* SrLaAgIn in Fm-3m: ML-DFT (r2SCAN) plasma frequency 3.9 eV
* ThZrVN2 in P42/mcm: ML-DFT (r2SCAN) enthalpy of formation -1.4 eV atom⁻¹
* glassy Co0.36Al0.12B0.52: ML-DFT (r2SCAN) (remark: a learned potential made the glass) dens. 6.1 g/cm^3
* V2Zr2C3 in I4/mmm, (100) face: ML-DFT (r2SCAN) vacuum work function 3.8 eV
* amorphous Al55Zn26Mo19 oxide: ML-r²SCAN with HSE06's shift (remark: a learned potential made the glass; this method failed a lab check) estimated Tauc band gap 4.0 eV
* Cu(IO3)2 in Pbca: ML-hybrid DFT (HSE06) estimated VBM–CBM gap 3.7 eV
* amorphous N82Ni15B3 oxynitride with 76% N: ML-r²SCAN+rVV10 (remark: a learned potential made the glass) elastic modulus 42 GPa
* ZrNi2Si2/BeTe(001) interface: ML-r²SCAN with HSE06 band edges (remark: this method failed a lab check) n-type Schottky barrier height 2.0 eV
* Nb3Pb on N-terminated diamond(110): ML-r²SCAN with HSE06 band edges (remark: this method failed a lab check) n-type Schottky barrier height 2.7 eV
* CuTa2O6 in P-1, (101) face: ML-r²SCAN+U VBM depth below vacuum 7.5 eV
* interface of Sr0.5Pb0.5Hf0.5Ge0.5O3 with La0.5Bi0.5In0.5Lu0.5O3, coherently strained to (001)-oriented La0.5Bi0.5In0.5Lu0.5O3: an ML model of a dielectric-dependent hybrid + SOC (remark: this method failed a lab check) valence band offset ΔE_v (positive if lower in La0.5Bi0.5In0.5Lu0.5O3) -0.1 eV
* In(101) on La-ended La2SiO5(010) (X1 oxyorthosilicate structure): ML-r²SCAN+rVV10 (remark: this method failed a lab check) ideal work of separation (W_sep) 0.6 J/m^2
* Pd3Sn/ZnO(000-1) interface: ML-r²SCAN with HSE06 band edges (remark: this method failed a lab check) n-type Schottky barrier height 0.4 eV
* Gd2H4S in R-3m: ML-hybrid DFT (HSE06) estimated VBM–CBM gap 2.2 eV
* La3PrSn4O14 in R-3m: ML-DFT (r2SCAN) bulk modulus B_0 173 GPa
* ZrMo2/Cd2SeTe(110) interface: ML-DFT (r2SCAN) interfacial energy σ 0.5 J/m^2